Neural-network predictions for possibly hypothetical materials (not simulated directly).

compound, symmetry, functional, remark, result
AlB2-type YSi2 (10-10) on rock-salt PaP (100), -, ML-r²SCAN+rVV10, this method failed a lab check, work of separation W_sep 1.76 J/m²
NbBi3La12O28, "C2/m, no. 12", "ML-r²SCAN, quasi-harmonic to first order", -, r²SCAN orientation-averaged coefficient of linear thermal expansion at 300 K 8.2 ppm/K